crystal, space group, system, theory, remark, (0/−) CTL above the VBM [eV]
scandium sesquisulfide, #70, substitutional gold impurity at the sulfur site, ML-HSE06, further charges may be stable, 1.6
WMo2S6, #156, substitutional rhenium impurity at the molybdenum site, ML-HSE06, further charges may be stable, 1.4
BaTaF7, #205, substitutional tungsten impurity at the tantalum site, ML-HSE06, further charges may be stable, 6.1
CeCu2As2PbS6, #5, missing lead atom, ML-r²SCAN with HSE06 band edges, further charges may be stable, 0.1